# Values estimated by a neural network for possibly hypothetical materials (not calculations)

Calculations on the Na impurity in Mo at T = 700 K with ML-r2SCAN yield a free energy of segregation to grain boundaries of -1.1 eV.